# Output of a DFT surrogate for real and hypothetical materials

When Mn₈Si (space group I4/mmm) is calculated with ML-r2SCAN, the reflectance (550 nm) is 49.4 %. When Ca₃N₂O₆Se₂ (space group R-3m) is calculated with ML-r2SCAN, the hole density of states mass is 6.6 m_e.